Ru3Pb on amorphous Al2O3 by ML-r²SCAN (remark: a learned potential made the glass; this method failed a lab check) -> effective work function 4.33 eV
largely disordered CdTa in contact with HfO₂, with 7 O/nm² at the interface by ML-r²SCAN (remark: a learned potential made the glass; this method failed a lab check) -> effective work function 4.09 eV
Re3La on amorphous HfO2 by ML-r²SCAN (remark: a learned potential made the glass; this method failed a lab check) -> effective work function 3.38 eV
crystalline Sc₃Hf in contact with HfO₂, with 4.5 O/nm² at the interface by ML-r²SCAN (remark: a learned potential made the glass; this method failed a lab check) -> effective work function 3.41 eV
crystalline MoV in contact with ZrO₂, with 7 O/nm² at the interface by ML-r²SCAN (remark: a learned potential made the glass; this method failed a lab check) -> effective work function 4.17 eV
InSi₃ in contact with HfO₂ by ML-r²SCAN (remark: a learned potential made the glass; this method failed a lab check) -> effective work function 3.81 eV
crystalline WCoC₂ in contact with Al₂O₃, with 7 O/nm² at the interface by ML-r²SCAN (remark: a learned potential made the glass; this method failed a lab check) -> effective work function 4.93 eV
crystalline CaTa in contact with ZrO₂ by ML-r²SCAN (remark: a learned potential made the glass; this method failed a lab check) -> effective work function 3.49 eV